ML estimates for materials that may not exist.

When a film of palmierite-type Ba₃V₂O₈(011̄2) on tetragonal SrO₂(001) is calculated with ML-r2SCAN+rVV10 with HSE06 band edges, the valence band offset (Ba₃V₂O₈ relative to SrO₂) is -1.1 eV.

We ran ML-r2SCAN+rVV10 with HSE06 band edges on the KCl(001)–Mo(110) interface and found that its n-type barrier height is 2.0 eV.